Estimates from a network trained on simulations for possibly hypothetical materials (not calculations):

Calculations on ordered Ba$_{0.5}$Sr$_{0.5}$S in P4/mmm with ML-GW (G₀W₀@r2SCAN) yield an estimated VBM–CBM gap of 4.06 eV.
With ML-HSE06, we obtain for Cs3Li6Nd2SmAs6 in Cc (remark: 4f levels left out) an estimated VBM–CBM gap of 1.40 eV.
Calculations on P$_8$H$_{10}$O$_5$ in P2$_1$ with ML-HSE06 yield an estimated VBM–CBM gap of 4.37 eV.
With ML-GW (G₀W₀@r2SCAN), we obtain for AgB$_5$S$_8$ in P-42m an estimated VBM–CBM gap of 3.15 eV.
Calculations on silicon monoselenide in P-1 with ML-HSE06 yield an estimated VBM–CBM gap of 0.83 eV.
Calculations on ReRbF$_8$ in P4/nmm with ML-HSE06 yield an estimated VBM–CBM gap of 3.62 eV.
With ML-DD-r2SCANH with spin-orbit coupling, we obtain for Al$_{11}$O$_{15}$N in P1 an estimated VBM–CBM gap of 7.87 eV.
Calculations on Cu2(OH)3Br in P21/m with ML-HSE06 yield an estimated VBM–CBM gap of 3.21 eV.
Calculations on SrV2O5 in Pmmn with ML-HSE06 yield an estimated VBM–CBM gap of 3.34 eV.
With ML-HSE06, we obtain for MoZn$_2$S$_5$ in C2 an estimated VBM–CBM gap of 1.05 eV.
With ML-HSE06, we obtain for Zn$_3$Nb$_2$ZrGd$_2$O$_{13}$ in C2/c an estimated VBM–CBM gap of 4.74 eV.
With ML-HSE06, we obtain for RbTaAgSnF9 in P-1 an estimated VBM–CBM gap of 4.83 eV.